# A fitted model's guesses for real and hypothetical materials (not simulated directly)

At the ML-r²SCAN+rVV10 level, SrIrBa2 (space group R3m, rhombohedral) shows a bulk modulus B0 of 12.6 GPa.
At the ML-r²SCAN+rVV10 level, InTl2CsS3 (space group P2_1, monoclinic) shows a bulk modulus B0 of 19.7 GPa.
According to ML-r²SCAN+U, Co4Y2Ba6O15 (space group P2/c, monoclinic) has a bulk modulus B0 of 93 GPa.
According to ML-r²SCAN, NdAuGa3 (space group I4mm) has a bulk modulus B0 of 92 GPa.